Learned estimates of DFT results (not calculations)

ML-r2SCAN+rVV10 with HSE06 band edges predicts that the Cu (001)/pseudobrookite-structured Ta3N5 (011) interface has a Schottky barrier Φn of 0.12 eV.
ML-r2SCAN+rVV10 with HSE06 band edges gives Zn(0001) on TiO2(100) (rutile structure) a Schottky barrier Φn of 0.31 eV.
ML-r2SCAN+rVV10 with HSE06 band edges gives Pd(111) on MgTiO3(10−14) (ilmenite structure) a Schottky barrier Φn of 1.75 eV.
ML-r2SCAN+rVV10 with HSE06 band edges gives the TiN (001)/rock salt-structured CaO (110) interface a Schottky barrier Φn of 1.40 eV.
ML-r2SCAN+rVV10 with HSE06 band edges predicts that the Ir (111)/spinel-structured MgGa2O4 (001) interface has a Schottky barrier Φn of 2.08 eV.
ML-r2SCAN+rVV10 with HSE06 band edges gives the TiN (001)/olivine-structured Mg2SiO4 (100) interface a Schottky barrier Φn of 2.12 eV.
ML-r2SCAN+rVV10 with HSE06 band edges predicts that the Co (0001)/berlinite-structured AlPO4 (10−12) interface has a Schottky barrier Φn of 2.90 eV.
ML-r2SCAN+rVV10 with HSE06 band edges predicts that Hf(0001) on CaO(001) (rock salt structure) has a Schottky barrier Φn of 1.19 eV.